OsY₆O₁₂(0001) surface (R3̄, #148) (from the bulk band edges) was studied in ML-HSE06 hybrid DFT, where its VBM depth below vacuum equals 5.96 eV.
Within ML-HSE06 hybrid DFT, the (121) surface of Mg2GeS4 (Pnma) (from the bulk band edges) is found to have a VBM depth below vacuum of 7.32 eV.
Sn₂In₂CaO₇(120) surface (Ama2, #40) (from the bulk band edges) was studied in ML-HSE06 hybrid DFT, where its VBM depth below vacuum equals 5.62 eV.
Cd₂V₂Zr₂YPO₁₅(100) surface (P1̄, #2) (from the bulk band edges) was studied in ML-HSE06 hybrid DFT, where its VBM depth below vacuum equals 8.20 eV.
NbKO₃(110) surface (P1̄, #2) (from the bulk band edges) was studied in ML-r2SCAN meta-GGA, where its VBM depth below vacuum equals 5.27 eV.
Within ML-HSE06 hybrid DFT, the (101) surface of CsVTeO6 (Ima2) (from the bulk band edges) is found to have a VBM depth below vacuum of 6.75 eV.
HfInAgS₄(001) surface (P4₁22, #91) (from the bulk band edges) was studied in ML-HSE06 hybrid DFT, where its VBM depth below vacuum equals 6.24 eV.
Within ML-r2SCAN meta-GGA, the (11-20) surface of Sr3In(BO3)3 (R-3) (from the bulk band edges) is found to have a VBM depth below vacuum of 4.39 eV.
Within ML-HSE06 hybrid DFT, AlZn₂AgSe₄(101) surface (I4̄2m, #121) (from the bulk band edges) is found to have a VBM depth below vacuum of 6.25 eV.
Within ML-HSE06 hybrid DFT, the (112) surface of HfThBr2N2 (P-1) (from the bulk band edges) is found to have a VBM depth below vacuum of 6.33 eV.
Hg₄Th₅Ba₆Se₂₀(010) surface (Cm, #8) (from the bulk band edges) was studied in ML-HSE06 hybrid DFT, where its VBM depth below vacuum equals 5.57 eV.
Y₂Ge₂O₇(010) surface (P2₁/m, #11) (from the bulk band edges) was studied in ML-HSE06 hybrid DFT, where its VBM depth below vacuum equals 7.32 eV.
ZnBaF₄(100) surface (Cmc2₁, #36) (from the bulk band edges) was studied in ML-r2SCAN meta-GGA, where its VBM depth below vacuum equals 6.48 eV.
Within ML-HSE06 hybrid DFT, UNiCa₂O₆(010) surface (P2₁/c, #14) (from the bulk band edges) is found to have a VBM depth below vacuum of 6.82 eV.
Within ML-r2SCAN meta-GGA, SnGeF₄(100) surface (P2₁, #4) (from the bulk band edges) is found to have a VBM depth below vacuum of 6.44 eV.
Li₃SbO₄(011) surface (P2/c, #13) (from the bulk band edges) was studied in ML-r2SCAN meta-GGA, where its VBM depth below vacuum equals 6.75 eV.
Within ML-HSE06 hybrid DFT, Al₃CuPN₅(110) surface (P4̄2₁m, #113) (from the bulk band edges) is found to have a VBM depth below vacuum of 5.57 eV.
The (11-20) surface of Li4ZnP2 (R3m) (from the bulk band edges) was studied in ML-HSE06 hybrid DFT, where its VBM depth below vacuum equals 3.96 eV.
NbGeO₄(111) surface (Cmmm, #65) (from the bulk band edges) was studied in ML-r2SCAN+U, where its VBM depth below vacuum equals 5.27 eV.
Within ML-HSE06 hybrid DFT, the (10-10) surface of Ba3MgSb2O9 (P63/mmc) (from the bulk band edges) is found to have a VBM depth below vacuum of 5.40 eV.
Within ML-HSE06 hybrid DFT, Tl₃PO₄(111) surface (Pnma, #62) (from the bulk band edges) is found to have a VBM depth below vacuum of 5.65 eV.
Within ML-r2SCAN meta-GGA, the (100) surface of BaTaO2N (I4/mcm) (from the bulk band edges) is found to have a VBM depth below vacuum of 4.45 eV.
Cs₂Si₂S₅(110) surface (C2/c, #15) (from the bulk band edges) was studied in ML-r2SCAN+rVV10, where its VBM depth below vacuum equals 5.25 eV.
The (100) surface of Li3HfGa2AgSe7 (P21) (from the bulk band edges) was studied in ML-r2SCAN meta-GGA, where its VBM depth below vacuum equals 5.96 eV.